| Formula | Symmetry | System | Method | Result |
|---|---|---|---|---|
| Bi7Se4O17 | Pmm2 | - | ML-r2SCAN | electronic dielectric constant 5.5 |
| LiAl₃SnSb₂ | Imm2 | migration of the aluminum vacancy, ion charge: 2, path: the easiest | ML-HSE06 on a learned potential's paths | migration barrier 1.1 eV |